# A fitted model's guesses for real and hypothetical materials

Task: estimate the ML-PBEsol result for C3GeO8 [P-43m] (remark: without LO-TO splitting).
Answer: ω_max(Γ) 1735 1/cm

Task: estimate the ML model of a dielectric-dependent hybrid + SOC result for a SrTi0.5Zr0.5O3/AgNb0.5Ta0.5O3 heterostructure, strained to Ba0.5Pb0.5TiO3 (001) (remark: this method failed a lab check).
Answer: VBM of the first layer relative to the second layer -0.88 eV